ML-r²SCAN+rVV10 gives Im-3m W(110) on P63/mmc Tm(0001) a Φ(W) − Φ(Tm) of 1.54 eV. ML-r²SCAN+rVV10 predicts that Cu₃Ge(001) (Pmmn)/Mo(110) (Im3̄m) has a Φ(Cu₃Ge) − Φ(Mo) of 0.02 eV.